Estimates, from a fitted model

Columns: ML-estimated thermal conductivity [W/(m K)]; ML-estimated formation enthalpy [eV per atom]; ML-estimated highest phonon frequency [cm⁻¹]
Lu2Al8O15: 5.5 -3.58 895
TmPtAs: 5.8 -1.26 197
TlAs: 3.9 0.00 175
Ce2MgS4: 1.5 -2.23 345
Ba2LaTaO6: 1.8 -3.41 779
BaP1.8As1.2: 1.5 -0.75 423
ordered Mg2Si0.25Ge0.75: 3.9 -0.33 276
InAg2Se3: 0.46 -0.37 228
Rb2BaW2O8: 1.2 -2.54 951
GeC: 536 0.12 772
ErRhBi: 6.5 -0.81 185
Cs3ZnI2Cl3: 0.44 -1.88 243
Ca4YB3S10: 1.4 -1.59 889
PbMg0.43Nb0.57O3: 1.5 -2.26 810
In2B(VO4)3: 3.9 -2.27 1158
Nd5Bi3Br: 2.9 -1.22 153
Ga6SbP5 (space group F-43m, No. 216): 17 -0.44 372
Fe2Ge0.2Ti0.8O4: 2.7 -2.13 746
Cu2.85Cs0.15SbS4: 2.4 -0.34 337
Eu2Si2O7 (space group Fd-3m, No. 227): 6.2 -3.35 829
AlAsP2: 5.2 -0.34 466
PtEuO3: 5.5 -2.07 612
Al2BaSe6Si (space group R3): 0.73 -1.24 487
CoLu3O6 (space group C2/m, No. 12): 3.1 -3.22 694